Estimates for ideal, clean interfaces

BiVO₄(010) [C2/c] on Cs₂O(0001) [R3̄m] was studied in ML-estimated r2SCAN+rVV10, where its work of separation equals 0.62 J/m².
NdMg₂(100) [Fd3̄m] on YGe₃(010) [Cmcm] was studied in ML-estimated r2SCAN+rVV10, where its work of separation equals 2.67 J/m².